Crystal; Symmetry; Case; Method; Remark; Result
CrNiP; Pnma; neutral Ni vacancy, Ni-rich; ML-r²SCAN; -; defect formation energy 0.99 eV
Hf5Ga3 on AlN (000-1); -; -; ML-r²SCAN; -; interfacial energy 1.87 J/m2
P4mm PbTiO3(100) on Pm-3m CsCl(110); -; -; ML-r2SCAN+rVV10; this method failed a lab check; work of separation 0.61 J/m2
GeCdSe3; C2/m, No. 12; -; ML-r2SCAN and r2SCAN+rVV10; -; static dielectric constant 11.6
LiSe; P63/mmc; neutral Li vacancy, Li-rich; ML-r²SCAN; -; defect formation energy 2.75 eV
Mg3Si6Hg3As4P8; P-1, No. 2; gallium incorporated on the silicon sublattice (Ga_{Si}), optimal growth conditions for forming the defect; ML-r2SCAN with HSE06 band edges; further charges may be stable; defect formation energy at mid-gap 0.19 eV
amorphous HfSiZrOxNy (Hf:Si:Zr = 64:20:16, O:N = 64:36); -; -; ML-r2SCAN+rVV10; a learned potential made the glass; mass density (ρ) 7.92 g cm⁻³
La2Ir4CuSn3; P-4m2, No. 115; -; ML-r²SCAN; -; bulk modulus B_0 140 GPa
RbLi(PO3)2; I-42d, No. 122; -; ML-HSE06; -; estimated electronic band gap 7.35 eV
Ca5Si3 on β-Ga2O3 (001); -; -; ML-r2SCAN with HSE06 band edges; this method failed a lab check; n-type Schottky barrier 0.01 eV
Ba8AsN2; Pnma, No. 62; -; ML-r²SCAN; -; room-temperature resistivity 151 micro-ohm cm
NbNiB3O8 (100); C2/m, No. 12; -; ML-r2SCAN+rVV10; -; ionisation energy 7.61 eV
Ga2O5; C2/m, No. 12; temperature: 300 K; ML-r²SCAN; -; κ_lat without phonon-isotope scattering 9.1 W/m-K
Fm-3m Li2S(110) on P43212 ZnP2(001); -; -; ML-r2SCAN+rVV10 with HSE06 band edges; -; VBO (Li2S relative to ZnP2) -1.35 eV
Sn2GeO4; Cm, No. 8; -; ML-r²SCAN; -; ε_elec from r2SCAN 5.39
ScCrAl4; F-43m; -; ML-r²SCAN; -; estimated electronic band gap 0.00 eV
ZnBe2S3; Imm2; -; ML-HSE06; -; estimated electronic band gap 3.90 eV
NiPd3Si4 (012); P2_1/m, No. 11; -; an ML model of the study of adsorption in HSE06 (starting from r2SCAN's structures); -; energy of adsorption of CO from the Heyd–Scuseria–Ernzerhof (HSE06) functional -0.68 eV
Cu4GeO4; I4_1/a, No. 88; -; ML-r²SCAN; without LO-TO splitting; highest phonon wavenumber at q = 0 (without LO–TO splitting) 785 cm^-1
Ta18PtS34; Cc, No. 9; -; ML-r2SCAN+rVV10; -; bulk modulus B_0 59 GPa
α-cadmium diphosphide; -; sulfur incorporated on the phosphorus sublattice (S_{P}); ML-r2SCAN with HSE06 band edges; further charges may be stable; (+/0) charge transition level above the VBM 1.47 eV
amorphous La0.38B0.37Al0.25O1.5; -; -; ML-r2SCAN+rVV10; a learned potential made the glass; mass density (ρ) 4.43 g cm⁻³
Cu (111)/Li2O (111) (antifluorite structure); -; -; ML-r2SCAN+rVV10 with HSE06 band edges; -; n-type Schottky barrier 5.14 eV
tetragonal CdGeAs2 (100)/orthorhombic MoO3 (100); -; -; ML-r2SCAN+rVV10 with HSE06 band edges; -; VBO (CdGeAs2 relative to MoO3) 2.83 eV